Within ML-r2SCAN+rVV10 with HSE06 band edges, the V_Zr defect in orthorhombic SrZrSeS2 (Pnma) (defect formation energy minimized over growth conditions) (remark: further charges may be stable) is found to have a formation energy with Fermi level in mid gap of 2.33 eV.
Within ML-DFT-r2SCAN, germanium titanium oxide glass (Ti/(Ge+Ti) = 0.07) (remark: a learned potential made the glass) is found to have a predicted gap with tail states of 3.80 eV.
Within ML-r2SCAN+rVV10, Ta0.73Al0.22P0.05Ox glass (remark: a learned potential made the glass) is found to have a density of 6.50 g/cm³.
amorphous Nb66Te34 oxide was studied in ML-r2SCAN+rVV10 (remark: a learned potential made the glass), where its Young's modulus equals 61 GPa.
RhPdGaAl (P4mm) was studied in ML-PBEsol + SOC, where its phonon-limited resistivity at 300 K equals 14.5 μΩ cm.
Within ML-DFT-r2SCAN, orthorhombic Sr3Pd (Pnma) is found to have an energy of formation of -0.33 eV/atom.
In–La–As–Se glass (19 at.% In, 18 at.% La, 7 at.% As and 56 at.% Se) was studied in ML-r2SCAN+rVV10 (remark: a learned potential made the glass), where its formation energy equals -1.05 eV/atom.
orthorhombic La15Bi2Sb12Se3 (Immm) was studied in ML-DFT-r2SCAN, where its bulk modulus equals 57 GPa.
Within ML-HSE06 + SOC, the junction between In0.25Ga0.75As0.125Sb0.875 and InGaSb (In content 12.5%), strained to InAs (001) (remark: this method failed a lab check) is found to have a hole barrier from the first layer into the second of -0.05 eV.
Nb3Ga2 on top of ZnO(0001) was studied in ML-r2SCAN with HSE06 band edges (remark: this method failed a lab check), where its electron barrier equals -0.60 eV.
Within ML-r2SCAN+rVV10, an In(101) coating on CdF2(111) (remark: this method failed a lab check) is found to have a work of separation of 0.53 J/m².
hexagonal LuAl3C3 (P6_3/mmc) was studied in ML-DFT-r2SCAN, where its mean electron mass equals 0.32 m_e.
Within ML-DFT-PBEsol, tetragonal YPuP2 (P4/mmm) is found to have a phonon-limited resistivity at 300 K of 44.4 μΩ cm.
Within an ML model of a dielectric-dependent hybrid + SOC, the junction between CaZrO3 and Sr0.5Pb0.5TiO3, strained to NdScO3 (001) (remark: this method failed a lab check) is found to have an electron barrier from the first layer into the second of -2.07 eV.
Within ML-r2SCAN+rVV10, bilayer TiNbSe4 (remark: this method failed a lab check) is found to have a work of separation of 0.356 J/m².
orthorhombic Al3Sn2F17 (Cmme) was studied in ML-DFT-r2SCAN, where its static permittivity equals 5.40.
Within ML-r2SCAN+rVV10, In0.6Sn0.37Ge0.03Ox glass (remark: a learned potential made the glass) is found to have a Young's modulus of 114 GPa.
Within ML-DFT-r2SCAN, orthorhombic La3InSn6 (Cmmm) is found to have a predicted band gap of 0.00 eV.
monoclinic Ba2MgMn3Pb6F24 (P2_1/c) was studied in ML-r2SCAN+rVV10, where its shear modulus equals 23.1 GPa.
a (10-17)-oriented rhombohedral Sr2LaRh9 surface (R-3m) was studied in ML-DFT-r2SCAN, where its work function equals 3.28 eV.
orthorhombic CaSnTe3 (C222) was studied in ML-r2SCAN0, where its electronic permittivity equals 8.2.
Within ML-DFT-r2SCAN, the (100) surface of TaTi17Fe8Sn6Au2 (Pm-3m) is found to have a surface energy of 1.78 J/m2.
ScCu2Ga on top of Si(110) was studied in ML-DFT-r2SCAN, where its interface energy equals 0.35 J/m².
Within ML-DFT-r2SCAN, orthorhombic RbK2LiH4 (Cmcm) is found to have a mean electron mass of 0.71 m_e.
Interstitial Cu diffusion in orthorhombic Cu2(TeO3)Br2 (Pccn) (ion charge: 2, path: the easiest) was studied in ML-HSE06 on a learned potential's paths, where its migration barrier equals 0.47 eV.
Within an ML model of a dielectric-dependent hybrid + SOC, Sr0.5Pb0.5ZrO3/Ba0.5Ca0.5Zr0.25Hf0.75O3 on PbHf0.25Sn0.75O3(001) (remark: this method failed a lab check) is found to have a hole barrier from the first layer into the second of 1.33 eV.
Within ML-DFT-r2SCAN, a (0001)-oriented trigonal Zr3Nb8Po7 surface (P-3m1) is found to have a surface energy of 0.06 J/m2.
orthorhombic CsY2CrTe2Se3 (P2_12_12_1) was studied in ML-r2SCAN+rVV10 (remark: without LO-TO splitting), where its top optical phonon equals 259 cm-1.
Within ML-DFT-r2SCAN, a neutral V vacancy in Pt7VO16 (C2/m) (V-rich) is found to have a defect formation energy of 8.83 eV.
C on N's site in Ca3Ga2N4 (C2/c) was studied in ML-r2SCAN with HSE06 band edges (remark: further charges may be stable), where its transition level above valence band (0/-1) equals 1.09 eV.
Within ML-r2SCAN with HSE06 band edges, the F_O defect in orthorhombic Zn3V2O8 (zinc orthovanadate) (Cmce) (defect formation energy minimized over growth conditions) (remark: further charges may be stable) is found to have a formation energy with Fermi level in mid gap of 0.11 eV.
Within ML-DFT-r2SCAN, Si-Sr-O-N glass (cation ratio Si:Sr = 54:46, N/(N+O) = 0.34) (remark: a learned potential made the glass) is found to have a formation energy of -2.46 eV/atom.